| Crystal | Symmetry | Case | Functional | Workfunction [eV] |
|---|---|---|---|---|
| Ba$_3$Ge$_4$(1 1 0) slab | I4/mmm | - | ML-r2SCAN meta-GGA | 2.63 |
| Ti5Mn3W2N11 | P4/mmm | (112) surface | ML-r2SCAN meta-GGA | 3.78 |
| Mn$_3$PtN(1 1 0) slab | Pm-3m | - | ML-r2SCAN meta-GGA | 3.60 |
| Sc$_5$GaS$_4$(3 1 0) slab | I4/m | - | ML-r2SCAN meta-GGA | 3.24 |